- 52.7Ta$_{2}$O$_{5}$·38.2SiO$_{2}$·9.2WO$_{3}$ glass: ML-r2SCAN+rVV10 (remark: a learned potential made the glass) formation energy -3.0 eV/atom
- Ge$_{51}$Te$_{25}$Se$_{8}$S$_{16}$ glass: ML-r2SCAN+rVV10 (remark: a learned potential made the glass) formation energy 0.0 eV/atom